formula	theory	remark	hole barrier from the film into the substrate [eV]
film of Bi2OS2(001) (P4/nmm) on Ca4As2O(001) (I4/mmm)	ML-r2SCAN+rVV10 with HSE06 band edges	-	-0.75
film of ScAuSn(110) (F-43m) on PbS(110) (Fm-3m)	ML-r2SCAN+rVV10 with HSE06 band edges	-	1.02
Pnnm PtO2(100) on Fm-3m Cs2SnCl6(111)	ML-r2SCAN+rVV10 with HSE06 band edges	-	1.26
film of KI(100) (Fm-3m) on BaSiF6(10-10) (R-3m), lattice match 2	ML-r2SCAN+rVV10 with HSE06 band edges	-	4.39
film of NaHoS2(0001) (R-3m) on SrZn2P2(0001) (P-3m1)	ML-r2SCAN+rVV10 with HSE06 band edges	4f levels left out	-0.63
film of Ag3PSe4(110) (Pmn21) on KAuO2(010) (Pmmm)	ML-r2SCAN+rVV10 with HSE06 band edges	-	-0.22
film of BiFeO3(11-20) (R3c) on B6P(10-11) (R-3m)	ML-r2SCAN+rVV10 with HSE06 band edges	-	-0.97
film of SrZn2As2(10-11) (P-3m1) on HfO2(111) (Fm-3m)	ML-r2SCAN+rVV10 with HSE06 band edges	-	4.32
film of GeAsSe(001) (Pnna) on KI(100) (Fm-3m)	ML-r2SCAN+rVV10 with HSE06 band edges	-	0.03
P4/nmm NdOBr(001) on R-3m Rb2O(10-14), fit 2	ML-r2SCAN+rVV10 with HSE06 band edges	4f levels left out	-4.13
film of YN(100) (Fm-3m) on LaP(100) (Fm-3m)	ML-r2SCAN+rVV10 with HSE06 band edges	-	-0.62
film of CdZnTe2(100) (P-4m2) [zincblende (110)] on Bi2Al4O9(010) (Pbam)	ML-r2SCAN+rVV10 with HSE06 band edges	-	2.13
film of TbNiSb(100) (F-43m) on ZnO(11-20) (P63mc)	ML-r2SCAN+rVV10 with HSE06 band edges	4f levels left out	2.52
film of ZrO2(001) (P42/nmc) on CdTe(110) (F-43m)	ML-r2SCAN+rVV10 with HSE06 band edges	-	-3.19
film of LaGaO3(110) (Pnma) on PbClF(001) (P4/nmm)	ML-r2SCAN+rVV10 with HSE06 band edges	-	0.09
Fm-3m BaS(100) on P63/mmc YCuO2(11-20)	ML-r2SCAN+rVV10 with HSE06 band edges	-	0.03
Pnma YScO3(100) on P-3m1 CaMg2Sb2(0001)	ML-r2SCAN+rVV10 with HSE06 band edges	-	-3.71
film of FeS2(100) (Pa-3) on Bi2OS2(001) (P4/nmm)	ML-r2SCAN+rVV10 with HSE06 band edges	-	-0.36
film of ZrOS(100) (P213) on WO3(001) (P4/nmm)	ML-r2SCAN+rVV10 with HSE06 band edges	-	1.57
film of NaTmS2(10-14) (R-3m) on NbRuSb(110) (F-43m)	ML-r2SCAN+rVV10 with HSE06 band edges	4f levels left out	-1.99
P42/mnm GeO2(110) on F-43m AlP(110)	ML-r2SCAN+rVV10 with HSE06 band edges	-	-2.03
film of Ba3V2O8(01-12) (R-3m) on Cu2ZnSnS4(100) (I-4), lattice match 2	ML-r2SCAN+rVV10 with HSE06 band edges	-	-2.17
Fm-3m KI(100) on R-3 Ba2BiSbO6(10-14)	ML-r2SCAN+rVV10 with HSE06 band edges	-	-0.62
film of ZnO(10-10) (P63mc) on CuInSe2(110) (I-42d)	ML-r2SCAN+rVV10 with HSE06 band edges	-	-1.70